YBe3N3 (space group P6_3/mmc, no. 194), N-on-Be antisite, optimal growth conditions for forming the defect | ML-r2SCAN with HSE06 band edges (remark: further charges may be stable) | defect formation energy with EF halfway between the VBM and CBM: 5.19 eV
BeCN2 (space group Cmc21), interstitial H | an ML model of the study of a defect (r2SCAN+rVV10, against HSE06's band edges) (remark: further charges may be stable) | defect formation energy E_f (EF at midgap, most favorable chemical potentials): 1.42 eV
CdV2O6 (space group C2/m, no. 12), Si incorporated on the vanadium sublattice, optimal growth conditions for forming the defect | ML-r2SCAN with HSE06 band edges (remark: further charges may be stable) | defect formation energy with EF halfway between the VBM and CBM: 2.04 eV
Ba6YCu3O11 (space group Cm), Ba on Cu's site, in the growth that favours it most | ML-r2SCAN with HSE06 band edges (remark: further charges may be stable) | defect formation energy with EF halfway between the VBM and CBM: 3.32 eV
Mg2Ge (space group Fm-3m), Sn on Mg's site, in the growth that favours it most | ML-r2SCAN with HSE06 band edges (remark: further charges may be stable) | defect formation energy with EF halfway between the VBM and CBM: 1.21 eV
La2Zr2O7 (space group Fd-3m), Al on Zr's site, in the growth that favours it most | ML-r2SCAN with HSE06 band edges (remark: further charges may be stable) | defect formation energy with EF halfway between the VBM and CBM: 0.63 eV
TaPSe5 (space group P2_1/c, no. 14), Se interstitial, optimal growth conditions for forming the defect | ML-r2SCAN with HSE06 band edges (remark: further charges may be stable) | defect formation energy with EF halfway between the VBM and CBM: 0.88 eV
Sr3CaPa2P6 (space group C2/m, no. 12), vacancy on the P sublattice, optimal growth conditions for forming the defect | ML-r2SCAN+rVV10 with HSE06 band edges (remark: further charges may be stable) | defect formation energy with EF halfway between the VBM and CBM: 0.26 eV
AlF3 (space group R-3c, no. 167), S incorporated on the F sublattice, optimal growth conditions for forming the defect | ML-r2SCAN with HSE06 band edges (remark: further charges may be stable) | defect formation energy with EF halfway between the VBM and CBM: 3.06 eV
AgVO3 (space group R-3, no. 148), vacancy on the vanadium sublattice, optimal growth conditions for forming the defect | ML-r2SCAN with HSE06 band edges (remark: further charges may be stable) | defect formation energy with EF halfway between the VBM and CBM: 4.20 eV
Ag2Cr3TaS8 (space group P2/m, no. 10), Ag-on-Ta antisite, optimal growth conditions for forming the defect | ML-r2SCAN with HSE06 band edges (remark: further charges may be stable) | defect formation energy with EF halfway between the VBM and CBM: 1.64 eV
Co2Ge3S3 (space group R-3, no. 148), Li interstitial, optimal growth conditions for forming the defect | ML-r2SCAN with HSE06 band edges (remark: further charges may be stable) | defect formation energy with EF halfway between the VBM and CBM: 1.15 eV